Output of a DFT surrogate for real and hypothetical materials (not calculations):

ML-r²SCAN run on Pb3HgRu2O9 [P63/mmc], at 300 K finished: tunnelling percent of conductivity = 29
ML-r²SCAN+rVV10 run on Na2Zn3Cu3AgSn3Se12 [P21], at 300 K finished: tunnelling percent of conductivity = 23